These calculated values have been blurred a little, so none is exact

According to approximate HSE06, carbon substituting for arsenic paired with a V_As vacancy in cubic BAs in F-43m (remark: C_As–v_As(-1) can rearrange into a lower defect; v_As(-1) can rearrange into a lower defect) has a binding energy evaluated at the conduction band's bottom of -0.27 eV.
According to approximate HSE06, B substituting for Ga next to Mg in place of one Ga atom in zinc-blende GaAs has a binding energy (positive if they attract) (between neutral defects) of 0.06 eV.
According to approximate HSE06, Si replacing a Ga atom beside an In_Ga substitution in β-Ga2O3 has a binding energy (positive if they attract) (In_Ga(0) + Si_Ga(+1) → In_Ga–Si_Ga(+1)) of -0.1 eV.
According to approximate HSE06, W substituting for In in the first coordination shell of the V_In defect in crystalline InGaZnO4, with Ga and Zn ordered in rows (remark: W_In(+3) may not be converged; the host may rearrange around v_In(0)) has a complex binding energy with E_F at the valence band's top of 0.76 eV.
At the approximate HSE06 level, C on O's site next to C on O's site in monoclinic ZrO2 in P21/c (remark: a level of C_O–C_O may be missing) shows a binding energy (positive if they attract) (C_O(-2) + C_O(0) → C_O–C_O(-2)) of 2.47 eV.
According to approximate HSE06, carbon on the oxygen site paired with carbon on the oxygen site in α-Al2O3 (remark: a level of C_O–C_O may be missing) has a binding energy for C_O(0) + C_O(+1) → C_O–C_O(+1) of 4.91 eV.
According to approximate HSE06, the nearest-neighbour pair of the Ge_In substitutional defect and C occupying one O site in bixbyite In2O3 has a binding energy of the neutral pair of 1.13 eV.
At the approximate HSE06 level, the Si_Ge-H_i pair in Ge-I shows a binding energy of the neutral pair of 0.65 eV.